Estimated by a model fitted to DFT

[ML-estimated r2SCAN+rVV10] L12 ScRh3(100)/perovskite GdScO3(100) interface (remark: this method failed a lab check: work of separation): work of separation = 1.95 J m-2
[ML-estimated r2SCAN+rVV10] P4/mmm MnIr(101) on Fdd2 PtF4(010) (remark: this method failed a lab check: work of separation): work of separation = 3.79 J m-2
[ML-estimated r2SCAN+rVV10] Fd-3m SrPd2(100) on I-4m2 KGa3(112) (remark: this method failed a lab check: work of separation): work of separation = 2 J m-2
[ML-estimated r2SCAN+rVV10] P63/mmc GaS(0001) on R-3m KPrS2(10-14): work of separation = 0.28 J m-2
[ML-estimated r2SCAN+rVV10] hexagonal NbB2(10-11)/orthorhombic Ti3B4(001) interface: work of separation = 3.74 J m-2
[ML-estimated r2SCAN+rVV10] C15 NdMg2(100)/zinc-blende ZnTe(100) interface (remark: this method failed a lab check: work of separation): work of separation = 1.93 J m-2
[ML-estimated r2SCAN+rVV10] L12 Ni3Si(111)/tetragonal Fe2B(211) interface: work of separation = 4.39 J m-2
[ML-estimated r2SCAN+rVV10] C2/m TaTe2(20-1) on P-6m2 LiPd(0001): work of separation = 1.63 J m-2
[ML-estimated r2SCAN+rVV10] orthorhombic Sc2Te3(001)/monoclinic Y2Si2O7(010) interface: work of separation = 0.88 J m-2
[ML-estimated r2SCAN+rVV10] tetragonal Fe2B(101)/cubic Fe(110) interface: work of separation = 4.54 J m-2
[ML-estimated r2SCAN+rVV10] orthorhombic Bi2GeO5(100)/orthorhombic AlInN2(010) [wurtzite (10-10)] interface: work of separation = 1.51 J m-2
[ML-estimated r2SCAN+rVV10] Cu(001) on SrSnO3(001) (orthorhombic perovskite structure) (remark: this method failed a lab check: a work of adhesion's change between two substrates): work of separation = 1.6 J m-2
[ML-estimated r2SCAN+rVV10] cubic RbI(100)/hexagonal YCuO2(10-10) interface: work of separation = 0.44 J m-2
[ML-estimated r2SCAN+rVV10] cubic CoSi(110)/TaN(10-10) [P-6m2] interface: work of separation = 1.65 J m-2
[ML-estimated r2SCAN+rVV10] rhombohedral Ti5Al2C3(0001)/tetragonal CaMoO4(001) interface (remark: this method failed a lab check: work of separation): work of separation = 3.07 J m-2
[ML-estimated r2SCAN+rVV10] Cmcm TiSi2(010) on Pm-3n Nb3Sn(110): work of separation = 4.93 J m-2